## Y₃TaO₇ [Cmcm, No. 63], yttrium–tantalum anti-site defect pair, charge: 0
ML-DFT (r2SCAN) results
defect formation energy E_form of a closely spaced antisite pair: 1.6 eV

## monolayer WSe₂/Hf₀.₆Sc₀.₄Se₁.₈ interface
ML-r2SCAN with hybrid band edges results
remark: a learned potential made the glass; this method failed a lab check
conduction band discontinuity ΔEc (positive if higher in Hf₀.₆Sc₀.₄Se₁.₈): 0.7 eV

## InAs0.5625P0.4375/Al0.625Ga0.375As0.375Sb0.625 on GaAs(001)
ML-HSE06 with spin–orbit coupling results
remark: this method failed a lab check
valence band discontinuity ΔEv (positive if higher in InAs₀.₅₆₂₅P₀.₄₃₇₅): -0.4 eV

## P₄O₃S₆ [P2₁/m, No. 11], (101̄) slab
ML-r2SCAN+D4 results
γ_surf: 0.1 J/m^2